(0 0 1) Zn2Sc2PbTe3 surface (P4/nmm)
functional: ML-r2SCAN+rVV10
surface energy σ: 0.37 J/m^2